Machine-learning estimates, not calculations

YGe (001) [Cmcm]/PdSi (101) [Pnma] junction | ML-r2SCAN+rVV10 | ideal work of separation: 1.99 J/m^2
V3Si (111) [Pm-3n]/NbN (100) [Fm-3m] junction | ML-r2SCAN+rVV10 | ideal work of separation: 3.49 J/m^2
ZrRu (110) [Pm-3m]/YB2 (11-20) [P6/mmm] junction | ML-r2SCAN+rVV10 | ideal work of separation: 3.11 J/m^2
Cs2GeF6 (110) [Fm-3m]/GeTe (110) [Fm-3m] junction | ML-r2SCAN+rVV10 | ideal work of separation: 0.26 J/m^2
Ca3PN (110) [Pm-3m]/CsHgF3 (110) [Pm-3m] junction | ML-r2SCAN+rVV10 | ideal work of separation: 2.18 J/m^2
NbTe4 (100) [P4/mcc]/NbIr3 (110) [Pm-3m] junction | ML-r2SCAN+rVV10 | ideal work of separation: 2.33 J/m^2
I4/mcm Ta2Si(112) on P-3m1 Sb2Te(0001) | ML-r2SCAN+rVV10 | ideal work of separation: 2.21 J/m^2
CuZn(110) on Al2O3(11−20) (corundum structure) | ML-r2SCAN+rVV10 (remark: this method failed a lab check: a work of adhesion's change between two substrates) | ideal work of separation: 0.99 J/m^2
RbAu (110) [Pm-3m]/MgSe (100) [Fm-3m] junction | ML-r2SCAN+rVV10 | ideal work of separation: 0.54 J/m^2
NbSb2 (001) [C2/m]/Pd4Se (100) [P-42_1c] junction | ML-r2SCAN+rVV10 | ideal work of separation: 3.48 J/m^2
Pm-3m YB6(110) on C2/m TaAs2(20-1) | ML-r2SCAN+rVV10 | ideal work of separation: 1.89 J/m^2
RaF2 (111) [Fm-3m]/GaSb (111)B [F-43m] junction | ML-r2SCAN+rVV10 | ideal work of separation: 0.92 J/m^2
Pnma YScO3(001) on R-3m KLaTe2(11-20) | ML-r2SCAN+rVV10 | ideal work of separation: 0.93 J/m^2
ThRh3 (100) [Pm-3m]/Pb (100) [Fm-3m] junction | ML-r2SCAN+rVV10 | ideal work of separation: 2.87 J/m^2
Pb (110) [Fm-3m]/Co (100) [Fm-3m] junction | ML-r2SCAN+rVV10 | ideal work of separation: 2.36 J/m^2
C2/m Ni3Sn4(100) on Fm-3m Th(100) | ML-r2SCAN+rVV10 | ideal work of separation: 3.37 J/m^2
SrNb2O6 (010) [P2_1/c]/LaAlO3 (10-14) [R-3c] junction | ML-r2SCAN+rVV10 | ideal work of separation: 1.94 J/m^2
V3Sb (110) [Pm-3n]/C (0001) [P6_3/mmc] junction | ML-r2SCAN+rVV10 | ideal work of separation: 1.75 J/m^2
Pb (001) deposited on α-MoB-type WB (110) | ML-r2SCAN+rVV10 (remark: this method has passed no lab check, and failed one on pairs that react) | ideal work of separation: 1.46 J/m^2
Imm2 Cu2GeTe3(010) on R-3m Ba3Nb2O8(0001) | ML-r2SCAN+rVV10 (remark: this method failed a lab check: work of separation) | ideal work of separation: 0.34 J/m^2
NbRh3 (100) [Pm-3m]/Rb2Se (110) [Fm-3m] junction | ML-r2SCAN+rVV10 (remark: this method failed a lab check: work of separation) | ideal work of separation: 1.21 J/m^2
Ag (110) [Fm-3m]/CsH (110) [Fm-3m] junction | ML-r2SCAN+rVV10 (remark: this method failed a lab check: work of separation) | ideal work of separation: 0.86 J/m^2
Cu (111) [Fm-3m]/Y2SiO5 (20-1) [C2/c] junction | ML-r2SCAN+rVV10 (remark: this method failed a lab check: work of separation) | ideal work of separation: 0.98 J/m^2
LuMg (110) [Pm-3m]/Na (110) [Im-3m] junction | ML-r2SCAN+rVV10 | ideal work of separation: 0.99 J/m^2
V (110) deposited on rhenium diboride-type ReB2 (11−20) | ML-r2SCAN+rVV10 (remark: this method has passed no lab check, and failed one on pairs that react) | ideal work of separation: 6.09 J/m^2
CuGaSe2 (101) [I-42d]/Tm2O2S (0001) [P-3m1] junction | ML-r2SCAN+rVV10 | ideal work of separation: 0.44 J/m^2
ThTe (111) [Pm-3m]/Ge (111) [Fd-3m] junction | ML-r2SCAN+rVV10 (remark: this method failed a lab check: work of separation) | ideal work of separation: 2.53 J/m^2
Fm-3m ThSe(100) on Fd-3m Ge(111) | ML-r2SCAN+rVV10 (remark: this method failed a lab check: work of separation) | ideal work of separation: 1.65 J/m^2
Y3Ge4 (001) [Cmcm]/Pd7Se4 (110) [P2_12_12] junction | ML-r2SCAN+rVV10 | ideal work of separation: 3.07 J/m^2
TaO2 (101) [P4_2/mnm]/Be (10-10) [P6_3/mmc] junction | ML-r2SCAN+rVV10 | ideal work of separation: 2.23 J/m^2
GeTe (100) [Fm-3m]/BiInO3 (110) [Pna2_1] junction | ML-r2SCAN+rVV10 | ideal work of separation: 0.62 J/m^2
Pm-3m Ba3SnO(100) on I4/mmm Sr3Ti2O7(001) | ML-r2SCAN+rVV10 (remark: this method failed a lab check: work of separation) | ideal work of separation: 1.24 J/m^2